Output of a DFT surrogate

With ML-optB86b-vdW, we obtain for lithium rhodium sulfide (LiRhS4) (P2_1/c) an estimated electronic band gap of 0.16 eV. With ML-DFT (r2SCAN), we obtain for a largely disordered Sc3Ni electrode on a-ZrO2 (remark: a learned potential made the glass) a rigid work of separation of 4.98 J m-2.